Estimates for ideal, clean interfaces

Fd-3m Si(110) on I-42d ZnSnP2(110) by ML-predicted r2SCAN+rVV10 → W_sep 2.5 J/m2